{"compound": "KCuAu2S2", "space_group": "C2/m", "method": "ML-HSE06", "predicted energy gap including spin-orbit interaction [eV]": 1.90}